- CsOCN (P21/m): ML-r2SCAN and r2SCAN+rVV10 static dielectric constant ε0 5.48
- BeRe2SiP7 (Pmc21): ML-r2SCANh static dielectric constant ε0 17.2
- Ba2YScCo4Si2N10 (P-1): ML-r2SCAN static dielectric constant ε0 21.8
- Y2TeSe2 (I4/mmm): ML-r2SCAN and r2SCAN+rVV10 static dielectric constant ε0 17.9
- Lu2O2Se (P-3m1): ML-r2SCAN static dielectric constant ε0 13.5
- CaCrO4 (Cmcm): ML-r2SCAN static dielectric constant ε0 7.4
- AgTlRe2O8 (I-4): ML-r2SCAN static dielectric constant ε0 11.4
- Ba3GeO4 (P-4): ML-r2SCAN static dielectric constant ε0 21.0